Task: estimate the ML-r²SCAN+rVV10 with HSE06 band edges result for single-layer platinum disulfide supported on zirconium silicon selenide (remark: this method failed a lab check).
Answer: electron barrier 0.8 eV

Q: What does ML-r²SCAN with HSE06 band edges give for the gallium nitride (000-1)–ZrGa2 interface (remark: this method failed a lab check)?
A: The electron barrier is 0.7 eV.

Q: What does ML-DFT (r2SCAN) give for Y2MgPt4Sb3 (space group P-42m)?
A: The energy of formation is -0.9 eV per atom.

Q: What does ML-DFT (r2SCAN) give for GaTe (space group P2/m, #10) (temperature: 300)?
A: The mean lattice thermal conductivity with one isotope of each element at 300 K by the Boltzmann equation in r2SCAN is 6 W/(m K).

Q: What does ML-r²SCAN+rVV10 give for CrScNa2S4 (space group P2/m, #10) (temperature: 300)?
A: The mean lattice thermal conductivity with one isotope of each element at 300 K by the Boltzmann equation in r2SCAN is 6 W/(m K).

Q: What does ML-r²SCAN+rVV10 give for CuZn(110) in contact with ThH2-structured diplatinum silicide (101) (remark: this method failed a lab check)?
A: The work of separation is 2.7 J/m².

Q: What does ML-DFT (r2SCAN) give for NbCr2 on AlGaSb2(110)?
A: The interface energy is 0.8 J/m².

Q: What does ML-r²SCAN+rVV10 give for a-Ba35.1Zr9.9O55 (remark: a learned potential made the glass)?
A: The Young's modulus is 46 GPa.

Task: estimate the ML-DFT (r2SCAN) result for Mg3CaSr2 (space group P4/mmm, #123).
Answer: shear modulus 13 GPa

Q: What does ML-r²SCAN with HSE06 band edges give for Y on Bi's site in Bi2Si3O9 (space group P63/m) (remark: further charges may be stable)?
A: The transition level above valence band (+1/0) is 0.5 eV.

Q: What does ML-DFT (r2SCAN) give for Ta3Ti10Sc3Ca8O40 (space group P213, #198)?
A: The energy of formation is -3.4 eV per atom.

Q: What does ML-DFT (r2SCAN) give for the (10-1) surface of Cs12Si2Sn3Ge28 (space group C2)?
A: The ionization potential is 2.8 eV.